Estimates from a network trained on simulations for known or invented materials (not simulated directly).

formula, symmetry, theory, density ρ [g/cm3]
GaCdAgF6, P-31c, ML-DFT (r2SCAN), 5.10
MgYBi, F-43m, ML-DFT (r2SCAN), 6.13